Output of a DFT surrogate for real and hypothetical materials (not first-principles results).

Formula	Method	Interface energy [J/m²]
6H-SiC(0001) with a NiAs2 overlayer	ML-DFT-r2SCAN	1.67
ZrIr2 on AlGaN2(0001)	ML-DFT-r2SCAN	1.19
CdZnTe2(110) with an YZn3 overlayer	ML-DFT-r2SCAN	0.15
HfGe2 on β-Ga2O3(001)	ML-DFT-r2SCAN	-1.25
GaAs(001) with a RhSn2 overlayer	ML-DFT-r2SCAN	0.92
diamond(001) with a Fe overlayer	ML-DFT-r2SCAN	5.07
CdSe(0001) with a Ni3Ge overlayer	ML-DFT-r2SCAN	1.07
BeTe(001) with a TiRu overlayer	ML-DFT-r2SCAN	1.37
Ga2AsSb(001) with a Re3B overlayer	ML-DFT-r2SCAN	1.74
H-terminated diamond(001) with a HfSi overlayer	ML-DFT-r2SCAN	2.28
CdSe(0001) with a TaB overlayer	ML-DFT-r2SCAN	1.58
SiGe(001) with a MoN overlayer	ML-DFT-r2SCAN	-2.62